We used a machine-learned model to estimate what the named method would give for every value below; these are not calculations or measurements. Some random noise has been added.

The short answer is that the ML-r2SCAN+rVV10 impurity-modified work of separation for the Bi(0001)/W-ended CuAl2-type W2B(001) stack with Mg at an areal density of 4.9 nm^-2 between the layers (remark: this method has passed no lab check, and failed one on pairs that react) is 2.5 J/m².
ML-r2SCAN interface segregation energy (lowest-energy interface site minus semiconductor bulk site) for the Ti_i defect at the amorphous Hf0.6Mg0.4O1.6/Si(001) interface (remark: an idealized interface; a learned potential made the glass): -0.9 eV.
Using ML-r2SCAN, we find that the interfacial dopant segregation energy for C at an interstitial site at the CaSi/SiGe(001) interface (remark: an idealized interface) is about -2.17 eV.
Using ML-r2SCAN+rVV10, we find that the relaxed film-substrate work of separation for the Sb(0001)/Sr-ended cubic perovskite-type SrMoO3(001) junction incorporating 7.2e14 C atoms per square centimetre (remark: this method has passed no lab check, and failed one on pairs that react) is 0.52 J/m².
ML-HSE06 puts the defect-defect binding energy for one Ge atom in place of a host Y atom as a nearest neighbour of Bi on the O sublattice in bixbyite Y2O3 (remark: all defects neutral) at 4.6 eV.
This section concerns substitutional As on the Si site at an interface site in the ErSb/SiGe(110) stack (remark: an idealized interface), whose interface segregation energy in ML-r2SCAN is -2.12 eV.
The association energy (energy released on pairing, with all species neutral) that ML-HSE06 assigns to an extra N atom between lattice sites paired with Ag occupying one Ge site at nearest-neighbour distance in germanium is 1.1 eV.
